Estimates from a network trained on simulations for known or invented materials (not calculations)

We ran ML-r2SCAN+U on orthorhombic CsAc₄La₄InS₁₀ (Pmmn, No. 59) and found that its Young's modulus is 69 GPa.
We ran ML-r2SCAN meta-GGA on triclinic Ra₈BiRh₇F₄₀ (P1̄, No. 2) and found that its Young's modulus is 62 GPa.